LiY4Mg3 (I4/mmm), (116) surface
functional: ML-r2SCAN meta-GGA
work function φ: 3.37 eV

amorphous Sb94Sc6 oxide
functional: ML-HSE06 hybrid DFT
remark: a learned potential made the glass
estimated Eg including tail states: 3.46 eV

Li5InCa (P3m1)
functional: ML-r2SCAN meta-GGA
heat of formation: -0.18 eV per atom

Rb4WO5 (P2_1)
functional: ML-r2SCAN meta-GGA
electron effective mass: 0.92 m0

SbZn5 (C2/m)
functional: ML-r2SCAN meta-GGA
estimated VBM–CBM gap: 0.00 eV

CaCO3(10−14)–Ga(010) interface
functional: ML-r2SCAN+rVV10
remark: this method failed a lab check
ideal work of separation (W_sep): 0.45 J/m^2

Sr2BN2H (Pnma)
functional: ML-r2SCAN meta-GGA
low-frequency dielectric constant: 10.5

CoSc3P4 (221) surface (P-43m)
functional: ML-r2SCAN meta-GGA
surface energy σ: 0.86 J/m^2

amorphous Si0.53Al0.36Sc0.11O1.77
functional: ML-r2SCAN meta-GGA
remark: a learned potential made the glass
energy of formation: -3.05 eV per atom

Hf4AuSi4 (100) surface (C2/m)
functional: ML-r2SCAN meta-GGA
surface energy σ: 1.88 J/m^2

Ta5Sb4 on top of GaN(000-1)
functional: ML-r2SCAN with HSE06 band edges
remark: this method failed a lab check
barrier height ΦBn: 0.86 eV

LaGd3O4Br4 (Amm2)
functional: ML-r2SCAN meta-GGA
electron effective mass: 8.9 m0

amorphous Zn0.6Zr0.4O1.4 on 4H-SiC
functional: ML-r2SCAN with hybrid band edges
remark: a learned potential made the glass; this method failed a lab check
conduction band offset (barrier for electrons): -0.51 eV

Sc2MgCrC (P4/mmm)
functional: ML-HSE06 hybrid DFT
estimated VBM–CBM gap: 0.00 eV

CuHf6N4 (Cmcm)
functional: ML-r2SCAN meta-GGA
shear modulus: 129 GPa

Al0.25Ga0.75As/In0.1875Ga0.8125As0.5P0.5 on InP(001)
functional: ML-HSE06 + spin-orbit coupling
remark: this method failed a lab check
valence band step from In0.1875Ga0.8125As0.5P0.5 to Al0.25Ga0.75As: 0.02 eV

Y2C on top of GaN(10-10)
functional: ML-r2SCAN with HSE06 band edges
remark: this method failed a lab check
barrier height ΦBn: 0.84 eV

Y5Ge2Sb2 (100) surface (Cmce)
functional: ML-RPBE
DFT-RPBE adsorption energy E_ads of O: -2.35 eV

Ge2Ac2O7 (Imma)
functional: ML-HSE06 hybrid DFT
estimated VBM–CBM gap: 3.69 eV

Sr5MnS6 (C2/m)
functional: ML-r2SCAN meta-GGA
low-frequency dielectric constant: 18.9

LiAu4BiGa6 (P-42m)
functional: ML-r2SCAN, quasi-harmonic to first order
mean linear thermal expansion coefficient at room temperature from r2SCAN: 17.8 ×10⁻⁶ K⁻¹

LaVN2 (01-11) surface (P3_121)
functional: ML-r2SCAN meta-GGA
meta-GGA (r2SCAN) adsorption energy for *S: -2.91 eV

ZnF2(101)/BiSe2(100) stack
functional: ML-r2SCAN+rVV10
remark: this method failed a lab check
separation work: 0.58 J/m^2

Y2MgGeO6 (P2_1/c), neutral oxygen-site vacancy (V_O), O-rich
functional: ML-r2SCAN meta-GGA
E_form: 5.76 eV

NaTaO3/KTaO3 on LaAl0.75Sc0.25O3(001)
functional: an ML model of a dielectric-dependent hybrid + spin-orbit coupling
remark: this method failed a lab check
valence band step from KTaO3 to NaTaO3: -0.13 eV

La16ZnPd2Au6 (C2/m)
functional: ML-r2SCAN meta-GGA
heat of formation: -0.56 eV per atom

Y4RhGe (100) surface (P4/mcc)
functional: ML-r2SCAN meta-GGA
meta-GGA (r2SCAN) adsorption energy for *F: -3.40 eV

Sc5Pd4Ti6 (Immm), (012) surface
functional: ML-r2SCAN+rVV10
work function φ: 3.60 eV

CoF2(100) grown on CuGaSe2(101), lattice match 2
functional: ML-r2SCAN+rVV10 with HSE06 band edges
valence band step from CuGaSe2 to CoF2: -2.19 eV

Y3CoRh (P21/m)
functional: ML-r2SCAN meta-GGA
estimated VBM–CBM gap: 0.00 eV

Si2Ag10SnS11 (P-43m)
functional: ML-r2SCAN+rVV10
heat of formation: -0.34 eV per atom

Y4GeTe3 (131) surface (Cmmm)
functional: ML-r2SCAN meta-GGA
work function φ: 3.12 eV